Machine-learning estimates, not calculations

Formula & Case & Functional & Remark & Result \\
\hline
bixbyite Sc2O3 & O monovacancy adjacent to substitutional Sb on the Sc site & surrogate HSE06 & - & complex binding energy with E_F at mid-gap -0.17 eV \\
monoclinic HfO2 & N substituting for O and a single Sn atom replacing Hf side by side & estimated HSE06 & shallow levels aren't counted & energy of the +3/+2 transition above the valence band top 1.4 eV \\